Estimates, from a fitted model

compound | ML-estimated C11 [GPa]
RbLiDy2S3O5: 132
Co6.32Sn0.736As0.064W0.88: 269
N0.9975B0.0025: 2.83
Pd15V4: 246
NiSc3H3S4: 149
Fd-3m PtZn2S4: 119
As3Sb7: 104
MgS2: 116
BiLiRb2Cl6: 34.5
Ga2Al4S9: 68
Tl2Sr2P4S13: 43.3
Al5La3O12: 243
B2CIr2Er: 350
CdI1.98Pd0.02: 35.5
FeLa: 62
PtCoCu: 281